Neural-network predictions for real and hypothetical materials

Compound	Symmetry	System	Theory	Remark	Result
monoclinic UEuBa2O6	P2_1/c, #14	U–Eu antisite pair, charge: 0	ML-r²SCAN	-	formation energy of a close antisite pair 1.3 eV
cubic DyNaCs2I6	Fm-3m, #225	-	ML-HSE	4f levels left out	estimated energy band gap 4.2 eV
hexagonal indium monoselenide (InSe)	P6_3/mmc, #194	fluorine incorporated on the selenium sublattice	ML-r2SCAN+rVV10 with HSE06 band edges	further charges may be stable	(0/1-) thermodynamic transition level above the valence band edge 0.9 eV
(TiO2)0.77(SrO)0.17(PbO)0.06 glass	-	-	ML-r2SCAN+rVV10	a learned potential made the glass	ρ 4.4 g/cc
tetragonal InAu4Ta2Ge3	P-4m2, #115	-	ML-r²SCAN	-	compression modulus 129 GPa
monoclinic K2Mg2AlAs3O12	C2, #5	(0 0 1) face	ML-r²SCAN	-	valence band maximum below the vacuum level 5.7 eV
CaTiZn3GeAu2O11	C2/c	Ca and Ti on each other's sites, charge: 0	ML-r²SCAN	-	formation energy of a close antisite pair 2.0 eV
tetragonal Al2TeS2	I4_1md, #109	-	an ML model of an optimally tuned hybrid with spin-orbit coupling	-	estimated energy band gap 4.2 eV
double perovskite FeCoLa2O6	R-3, #148	-	ML-r2SCAN+U	without LO-TO splitting	highest Γ-point phonon frequency 680 cm⁻¹
triclinic GdKH4S4	P1, #1	-	ML-DD-RSH-CAM	-	estimated energy band gap 5.5 eV
AlB2(0001)/hexagonal BN(0001) junction	-	-	ML-r2SCAN+rVV10	this method failed a lab check	W_sep 0.3 J/m^2
ZrO2–HfO2 glass (94 mol% ZrO2, 6 mol% HfO2)	-	-	ML-r2SCAN+rVV10	a learned potential made the glass	ρ 5.8 g/cc
monoclinic antimony(III) sulfide (Sb2S3)	C2/m, #12	-	ML-r²SCAN	-	optical dielectric constant calculated with r2SCAN 10
cubic rubidium selenide (Rb2Se)	Fm-3m, #225	vacancy on the selenium sublattice	ML-HSE	further charges may be stable	(1+/0) thermodynamic transition level above the valence band edge 2.3 eV
triclinic Ti3Hf2Sr5N10	P-1, #2	-	ML-r²SCAN	-	electron effective mass m* 0.7 m0
Sr3SiO(010)/hexagonal CuI(10-10) junction	-	-	ML-r2SCAN+rVV10	this method failed a lab check	W_sep 1.1 J/m^2
orthorhombic Zr5O3	Cmc2_1, #36	-	ML-r²SCAN	-	estimated energy band gap 0.0 eV
monoclinic Bi4(TeO3)I6·H2O	P2_1/m, #11	-	ML-r2SCAN+rVV10	-	estimated energy band gap 2.0 eV
Cu4HfSe4	P-43m	-	ML-r²SCAN	-	estimated energy band gap 1.6 eV
monoclinic lithium yttrium tungstate (LiYW2O8)	P2/c, #13	nitrogen incorporated on the oxygen sublattice	an ML model of the study of a defect (r2SCAN, against HSE06's band edges)	further charges may be stable	ΔE_f of the defect at midgap under optimal growth conditions for its formation 2.4 eV
tetragonal Ga5Yb	I4/mmm, #139	-	ML-r2SCAN+rVV10	-	compression modulus 69 GPa
triclinic Hg2Cu2Mg3P4	P-1, #2	-	ML-HSE	-	ΔE_f -0.3 eV/atom
Ho2NbBaNi4Os4	P3m1	(01-12) surface	ML-r²SCAN	-	surface energy per unit area 1.7 J/m^2
Ca3Ga2As4	Pnnm	-	ML-HSE	-	estimated energy band gap 0.9 eV
Gd2BiO2(101)/BaMg2P2(10-11) junction	-	-	ML-r2SCAN+rVV10	this method failed a lab check	W_sep 1.0 J/m^2
GaSb(110)/LuSi interface	-	-	ML-r²SCAN	-	interfacial energy γ 0.4 J/m^2
tetragonal Lu2OCl4	P4_2/n, #86	(1 0 1) face, from the bulk band edges	ML-HSE	-	valence band maximum below the vacuum level 8.5 eV
InAs(001)/RhO2 interface	-	-	ML-r2SCAN with HSE06 band edges	this method failed a lab check	φ_Bn -0.1 eV
Au(111)/Cu2HgGeS4(110)	-	-	ML-r2SCAN+rVV10 with HSE06 band edges	this method failed a lab check	φ_Bn 0.4 eV
amorphous SiO2/HfO2 with a mixed-oxide dipole layer (50% In, 50% Y)	-	-	ML-r²SCAN	a learned potential made the glass; this method failed a lab check; the HfO2 is largely crystalline	V_t shift -0.26 V
InAs0.5625P0.4375/In0.25Al0.4375Ga0.3125As on InP(001)	-	-	ML-HSE06 + SOC	this method failed a lab check	valence band step from In0.25Al0.4375Ga0.3125As to InAs0.5625P0.4375 0.1 eV
ZnTe(001)/LaIr2 interface	-	-	ML-r²SCAN	-	interfacial energy γ 0.1 J/m^2